Estimates for ideal, clean interfaces

At the ML-predicted r2SCAN+rVV10 level, cubic NdSe(100) grown on tetragonal Ni3P(110) shows a work of separation of 2.05 J/m². According to ML-predicted r2SCAN+rVV10, hexagonal Hf(0001) grown on rhombohedral CuAlO2(11-20) (remark: this method failed a lab check: work of separation) has a work of separation of 2.32 J/m². At the ML-predicted r2SCAN+rVV10 level, Al(111) on Ga2O3(010) (β-gallia structure) (remark: this method failed a lab check: a work of adhesion's change between two substrates) shows a work of separation of 2.19 J/m². At the ML-predicted r2SCAN+rVV10 level, orthorhombic IrGe(001) grown on tetragonal CuAu(101) shows a work of separation of 2.4 J/m². At the ML-predicted r2SCAN+rVV10 level, Pm-3m Fe4N(110) on P42/mnm RuO2(100) shows a work of separation of 3.9 J/m². According to ML-predicted r2SCAN+rVV10, Nb(110) on RuB2(110) (ruthenium diboride structure) (remark: this method has passed no lab check, and failed one on pairs that react) has a work of separation of 4.98 J/m². At the ML-predicted r2SCAN+rVV10 level, Pm-3n Mo3Ge(100) on Pm-3m TiIr3(100) shows a work of separation of 4.7 J/m². According to ML-predicted r2SCAN+rVV10, the La(001)–Ni2Si(101) (Co2Si structure) interface (remark: this method has passed no lab check, and failed one on pairs that react) has a work of separation of 3.18 J/m². According to ML-predicted r2SCAN+rVV10, tetragonal Ga2AsP(100) [zincblende (110)] grown on cubic Cu3VS4(110) has a work of separation of 1.02 J/m². At the ML-predicted r2SCAN+rVV10 level, cubic LaSb(100) grown on tetragonal NiSi3P4(100) (remark: this method failed a lab check: work of separation) shows a work of separation of 0.99 J/m². At the ML-predicted r2SCAN+rVV10 level, marcasite-type NiSb2(101) grown on trigonal SrMg2Sb2(10-11) (remark: this method failed a lab check: work of separation) shows a work of separation of 0.67 J/m². According to ML-predicted r2SCAN+rVV10, tetragonal Sr2Nb5O9(001) grown on cubic GeTe(110) (remark: this method failed a lab check: work of separation) has a work of separation of 1.07 J/m². According to ML-predicted r2SCAN+rVV10, C40 TaGe2(0001) grown on scheelite-type HfGeO4(103) (remark: this method failed a lab check: work of separation) has a work of separation of 1.83 J/m². According to ML-predicted r2SCAN+rVV10, fluorite CaF2(111) grown on hexagonal Si3N4(0001) has a work of separation of 1.97 J/m². At the ML-predicted r2SCAN+rVV10 level, tetragonal TaO2(100) grown on orthorhombic MoP2(010) shows a work of separation of 1.43 J/m². According to ML-predicted r2SCAN+rVV10, hexagonal AuSn(10-10) grown on fcc Au(100) has a work of separation of 1.79 J/m². According to ML-predicted r2SCAN+rVV10, 413 MAX phase AlTi4N3(0001) grown on orthorhombic Cu2GeTe3(101) has a work of separation of 3.06 J/m². At the ML-predicted r2SCAN+rVV10 level, Fm-3m Co2FeSi(110) on Cmcm BaPdS2(110) (remark: this method failed a lab check: work of separation) shows a work of separation of 1.67 J/m². At the ML-predicted r2SCAN+rVV10 level, Fm-3m YSe(100) on Pm-3m TlBr(110) (remark: this method failed a lab check: work of separation) shows a work of separation of 0.54 J/m². At the ML-predicted r2SCAN+rVV10 level, triclinic Ca2V2O7(001) grown on cubic NaCl(110) shows a work of separation of 0.61 J/m². According to ML-predicted r2SCAN+rVV10, cubic YZn(100) grown on orthorhombic Gd3NbO7(010) (remark: this method failed a lab check: work of separation) has a work of separation of 1.43 J/m². According to ML-predicted r2SCAN+rVV10, cubic NbC(100) grown on antiperovskite Ti3AlN(100) has a work of separation of 2.78 J/m². At the ML-predicted r2SCAN+rVV10 level, hexagonal Dy(10-10) grown on α2-Ti3Al(10-10) shows a work of separation of 2.86 J/m². According to ML-predicted r2SCAN+rVV10, cubic CsAu(100) grown on cubic Ba2MgWO6(100) has a work of separation of 1.13 J/m².